Estimates, from a fitted model

Columns: ML-estimated elastic stiffness constant C11 [GPa]; ML-estimated volume per atom [Å^3]; ML-estimated heat of formation [eV/atom]; ML-estimated melting temperature [kelvin]; ML-estimated modulus of compression [GPa]
Ni0.1Cu0.9 = 200 11.68 -0.01 1300 145
Sr17Ba12O29 = 150 18.72 -2.98 2300 83
Eu2Ga = 43 32.5 -0.48 1100 25.7
AgRuCr4TiO14 = 190 12.93 -1.81 1200 98
Rh0.59Mn0.41 = 260 14.00 -0.27 1800 170
Ba2O = 34 41.3 -1.90 1200 15.9
Mn0.08Al1.79Zn0.74Ga0.2Fe0.18O4 = 290 9.68 -2.94 2000 210
ZrN2 = 490 10.11 -1.27 2400 285
NdNa3OF4 = 100 13.95 -3.29 1300 55
Fe0.36Ni0.64 = 240 11.35 -0.08 1700 178
Ge0.96Si0.04 = 120 22.6 -0.03 990 75
Nb3Si0.15Sn0.85 = 250 18.26 -0.20 2000 165
CeNi4.03S0.97 = 190 14.33 -0.61 1600 135
BiAgCs2F6 = 73 20.3 -2.38 950 43.8
GaZn2SrF9 = 110 12.80 -3.08 1100 68
Mo3Sb3.12Te3.88 (Im-3m, No. 229) = 150 23.4 -0.22 1500 84